Approximate values: calculated results with some random noise added.

Approximate r2SCAN+rVV10 with HSE06 band edges puts the hole barrier for the LaMg₃(111)/cubic HfO₂(111) contact (remark: this method failed a lab check: a barrier's change between two metals on one substrate) at 4.2 eV.
Approximate r2SCAN with HSE06 band edges hole barrier for MoTa on amorphous HfSiO4 (remark: a learned potential made the glass; doubtful): 4.31 eV.
What does approximate r2SCAN with HSE06 band edges give for the hole barrier of Os on an InAlAs₂(001) substrate (remark: this method failed a lab check: a barrier's change between two contacts on one III–V crystal; this method failed a lab check: a barrier's change between two nitrides or other such compounds on Si or Ge)? about 0.7 eV.
Estimated hole barrier for HfGe₂ on a ZnTe(001) substrate (remark: this method failed a lab check: a barrier's change between two contacts on one III–V crystal; this method failed a lab check: a barrier's change between two nitrides or other such compounds on Si or Ge) (approximate r2SCAN with HSE06 band edges): 0.76 eV.
The table lists the approximate r2SCAN with HSE06 band edges hole barrier for Ru₃Ta/a-HfO₂ (remark: a learned potential made the glass; doubtful) as about 3.8 eV.
For a system consisting of the Al(111)/BAs(110) contact (remark: this method failed a lab check: a barrier's change between two metals on one substrate), the approximate r2SCAN+rVV10 with HSE06 band edges hole barrier is 0.07 eV.
In the approximate r2SCAN+rVV10 with HSE06 band edges description of the SrAg₅(0001)/Cu₂CdGeSe₄(103) contact (remark: this method failed a lab check: a barrier's change between two metals on one substrate), the hole barrier is 1.13 eV.
The approximate r2SCAN with HSE06 band edges hole barrier for AlSb/a-SiO₂ (remark: a learned potential made the glass; doubtful) is 5.1 eV.
For a system consisting of Mo₂N on a Ge(001) substrate (remark: this method failed its lab check), the approximate r2SCAN with HSE06 band edges hole barrier is about -0.40 eV.
This section concerns largely disordered Hf₃Be/a-HfO₂, interfacial oxygen 7 nm⁻² (remark: a learned potential made the glass; doubtful), whose hole barrier in approximate r2SCAN with HSE06 band edges is 4.3 eV.
The approximate r2SCAN with HSE06 band edges value of the hole barrier for AuCu₃ on a GaN(0001) substrate (remark: this method failed its lab check) is 2.0 eV.
In this work, the hole barrier for V₃Si on a Si(001) substrate, with segregated Er (remark: this method failed its lab check; 4f levels left out) at the approximate r2SCAN with HSE06 band edges level is 1.17 eV.
The approximate r2SCAN with HSE06 band edges data give the hole barrier for Nb₃Ge on a 3C-SiC(110) substrate (remark: this method failed its lab check) as 2.12 eV.
For a system consisting of Ga on an AlN(0001) substrate (remark: this method failed its lab check), the approximate r2SCAN with HSE06 band edges hole barrier is 3.31 eV.
System: Zr₃Ti/a-SiO₂ (remark: a learned potential made the glass; doubtful); functional: approximate r2SCAN with HSE06 band edges; hole barrier: about 5.44 eV.
Note on RhGa on Si(110) (remark: this method failed its lab check): hole barrier with approximate r2SCAN with HSE06 band edges is 0.54 eV.
